Approximate values from a learned model (not calculations)

Formula & Space group & Theory & r2SCAN-calculated average linear thermal expansivity at T = 300 K [ppm/K] \\
\hline
Hf$_{3}$V$_{3}$Fe$_{2}$ & Pm, no. 6 & ML-r2SCAN, quasi-harmonic to first order & 8.4 \\
Zr$_{3}$Fe$_{2}$O & P4$_{1}$32, no. 213 & ML-r2SCAN, quasi-harmonic to first order & 8.7 \\